Estimates, from a fitted model

Columns: ML-estimated formation enthalpy [eV/atom]; ML-estimated highest zone-centre phonon frequency [cm⁻¹]; ML-estimated volume per atom [Å³]
InS2: -0.58 417 22.3
Ag2GeO3: -1.01 793 14.25
Hf3PtF16: -3.32 711 13.68
NdFeTe3: -0.90 203 26.7
CoOBr: -0.91 628 17.68
SCl4: -0.30 533 28.2
Pt2SO4: -0.83 1000 13.81
SrMn: 0.07 200 31.8
SiAu: -0.05 361 17.62
Te6I2O11: -1.00 696 17.90
Cu2MoO5: -1.39 958 13.34
OsO3: -0.96 835 12.65
Cs2PdBr4: -1.44 240 41.8
Co3Sn4: -0.10 261 17.45
CdGa4 [P2_1/c]: -0.01 205 19.88
Pb3W: 0.28 133 25.2